Crystal  Symmetry  System  Theory  Remark  Result
Ge$_{11}$Sb$_{10}$Te$_{79}$ glass  -  -  ML-r²SCAN+D3  a learned potential made the glass  formation energy 0.07 eV/atom
GaHf$_{3}$Zr$_{3}$TaO$_{16}$  #1  -  ML-r²SCAN, quasi-harmonic to first order  -  mean linear thermal expansion at 300 K by r2SCAN 6.8 10⁻⁶/K
amorphous Ti0.6Si0.4O2 on monolayer MoS2  -  -  ML-r²SCAN with hybrid band edges  a learned potential made the glass; this method failed a lab check  electron barrier 1.05 eV
Ni$_{2}$PtSi  #123  (1 1 2) surface  ML-r²SCAN  -  surface energy 1.98 J/m2